These calculated values have been blurred a little, so none is exact

Formula; Symmetry; System; Method; Remark; Result
fluorite CaF2; -; +1 state of interstitial Ga atoms; approximate r2SCAN; -; long-range migration barrier (in all three dimensions) 1.2 eV
bixbyite Y2O3; -; substitutional Zr on the Y sublattice paired with a V_O vacancy; approximate HSE06; -; ε(-1/-2) above the valence band maximum 5.64 eV
cassiterite (SnO2); -; first-neighbour pair formed by one Ga atom in place of a host Sn atom and one N atom in place of a host O atom; approximate HSE06; -; binding energy (positive if they attract) (Ga_Sn(-1) + N_O(0) → Ga_Sn–N_O(-1)) 0.47 eV
Ga2O3; C2/m; Sb in interstitial configuration in the +5 charge state, β-phase; approximate r2SCAN; "r2SCAN's barrier changed by +0.42 eV from the smaller supercell to the larger, so it may not be converged in the cell's size; In r2SCAN a form with the displaced host atom further from the guest, or the host further rearranged, lies up to 0.7 eV below the lowest compact form; The r2SCAN search in 90 sites also met a path whose top is at only about 1.3 eV"; migration barrier (along [0 0 1]) 2.45 eV
ZnS; F-43m; Li(Zn) diffusing via V(Zn) carrying total charge -3, zinc-blende; approximate r2SCAN; The guest and the vacancy have formal charges of one sign, so they may repel, and be kept together only by the definition; energy barrier for diffusion (excluding formation) (in all three dimensions) 0.7 eV
Hf0.5Zr0.5O2 in hafnia's polar orthorhombic form, with Hf and Zr in alternate (001) planes; -; first-neighbour pair formed by Ta on the Hf sublattice and Mg on the Hf sublattice; approximate HSE06; "the host may rearrange around Mg_Hf–Ta_Hf(+2); the host may rearrange around Mg_Hf(+1); a lower state of Mg_Hf(+1) may be missing"; equilibrium binding energy at the host's own trapped hole's level -0.49 eV
MgO; Fm-3m; F_O substitutional defect paired with Ti on the Mg sublattice at nearest-neighbour distance; approximate HSE06; -; transition level above valence band (+2/+1) 4.64 eV
zinc-blende GaP; -; extra, interstitial H atom beside the P vacancy; approximate HSE06; "v_P–H_i can rearrange into a lower defect; v_P can rearrange into a lower defect"; charge-neutral pair binding energy 2.08 eV
c-Si; -; vacancy of Si next to interstitial H; approximate HSE06; -; binding energy (positive if they attract) (v_Si(0) + H_i(-1) → v_Si–H_i(-1)) 2.68 eV
alpha-Al2O3; -; La on Al's site next to Ti on Al's site; approximate HSE06; -; energy of the +1/0 transition above the valence band top 4.28 eV
o-HfO2; Pca21; complex of Si at a Hf site and Ti replacing a Hf atom; approximate HSE06; Si_Hf–Ti_Hf(-4) may not be converged; binding energy when E_F lies at the conduction band's bottom -0.14 eV
h-BN; P63/mmc; nearest-neighbor pair of B on the N site and B replacing a N atom; approximate HSE06; -; depth of the -1/-2 level below the CBM 0.36 eV